crystal & symmetry & theory & B$_0$ [GPa] \\
\hline
triclinic Si$_{20}$H$_{12}$N$_2$O$_4$Pd & P$\bar{1}$, #2 & ML-r2SCAN+rVV10 & 27.7 \\
HgCd2S3 & Imm2 & ML-r2SCAN & 60 \\
tetragonal Sr$_5$PtNi$_4$ & P4/mmm, #123 & ML-r2SCAN & 40.4 \\
trigonal Y$_4$ScMn$_4$Bi$_2$S$_{13}$ & P3, #143 & ML-r2SCAN & 61 \\
tetragonal SrV$_2$O(NbO$_4$)$_2$ & I4$_1$/a, #88 & ML-r2SCAN+U & 156 \\
orthorhombic Rb$_2$ReO$_3$Cl$_3$ & Pnma, #62 & ML-r2SCAN+rVV10 & 19.9 \\
monoclinic RbLiScF$_5$ & C2/c, #15 & ML-r2SCAN & 39.3 \\
hexagonal ZnThMo$_3$O$_{12}$ & P6$_3$/m, #176 & ML-r2SCAN & 42.6 \\
cubic KAlSi & I$\bar{4}$3m, #217 & ML-r2SCAN & 37.0 \\
cubic CaLaFePdO$_6$ & I$\bar{4}$3m, #217 & ML-r2SCAN+U & 173 \\
monoclinic Mg$_3$Zn$_9$Si$_4$Ge$_{12}$ & C2/m, #12 & ML-r2SCAN & 70 \\
orthorhombic Ho$_2$ZrS$_5$ & Pnma, #62 & ML-r2SCAN & 93 \\
orthorhombic Sr$_{18}$Ni$_6$O$_{29}$ & Pmmm, #47 & ML-PBEsol & 111 \\
triclinic Ge$_2$SbMoRhO$_{11}$ & P$\bar{1}$, #2 & ML-r2SCAN+U & 207 \\
hexagonal Hf$_{12}$PbGe$_4$C$_6$P & P$\bar{6}$, #174 & ML-r2SCAN & 163 \\
NaBa4Si2ON5 & P-1 & ML-r2SCAN & 71 \\